A fitted model's guesses (not simulated directly).

With ML-r2SCAN+rVV10 with HSE06 band edges, we obtain for P4/nmm ZrSiS (001) on top of R-3m Sr₂NI (10-11) (remark: this method failed a lab check) an n-type Schottky barrier height of 2.2 eV. With ML-r2SCAN+rVV10 with HSE06 band edges, we obtain for P-421c Pd4S(100) on Pm-3m UO3(110) (remark: this method failed a lab check) an n-type Schottky barrier height of 0.5 eV. With ML-r2SCAN+rVV10 with HSE06 band edges, we obtain for P-6m2 TaN (10-11) on top of Fm-3m Na₂Se (111) (remark: this method failed a lab check) an n-type Schottky barrier height of -0.2 eV. Calculations on Pm-3m MgAg (110) on top of 4H SiC (0001)A with ML-r2SCAN+rVV10 with HSE06 band edges (remark: this method failed a lab check) yield an n-type Schottky barrier height of 1.7 eV. Calculations on P21212 Pd7Se4(100) on P-3m1 Mg3Sb2(0001) with ML-r2SCAN+rVV10 with HSE06 band edges (remark: this method failed a lab check) yield an n-type Schottky barrier height of 0.4 eV. Calculations on P6₃/mmc Nb₂GaC (0001) on top of I-42d ZnSnP₂ (100) with ML-r2SCAN+rVV10 with HSE06 band edges (remark: this method failed a lab check) yield an n-type Schottky barrier height of 1.1 eV. With ML-r2SCAN+rVV10 with HSE06 band edges, we obtain for Cmcm Pd3Te2(010) on P63/mmc LiNbO2(0001) (remark: this method failed a lab check) an n-type Schottky barrier height of 2.2 eV. With ML-r2SCAN+rVV10 with HSE06 band edges, we obtain for Cmcm ScSi (010) on top of Amm2 KNbO₃ (010) (remark: this method failed a lab check) an n-type Schottky barrier height of -0.1 eV. Calculations on Im-3m Fe (110) on top of Pm-3m K₃OI (110) with ML-r2SCAN+rVV10 with HSE06 band edges (remark: this method failed a lab check) yield an n-type Schottky barrier height of 1.9 eV. Calculations on Fm-3m Ag (100) on top of Fm-3m Mg₂Ge (111) with ML-r2SCAN+rVV10 with HSE06 band edges (remark: this method failed a lab check) yield an n-type Schottky barrier height of 0.1 eV. Calculations on P6₃/mmc PtSn (10-10) on top of C2/c YNbO₄ (010) with ML-r2SCAN+rVV10 with HSE06 band edges (remark: this method failed a lab check) yield an n-type Schottky barrier height of 0.8 eV. With ML-r2SCAN+rVV10 with HSE06 band edges, we obtain for Immm Ti₃B₄ (001) on top of Pn-3m SiC₂N₄ (110) (remark: this method failed a lab check) an n-type Schottky barrier height of 2.6 eV.